{"formula": "orthorhombic Mg1 Pr1 Rh1", "sg": "Pnma", "xc": "ML-r2SCAN", "reflectance (650 nm) [%]": 55.3}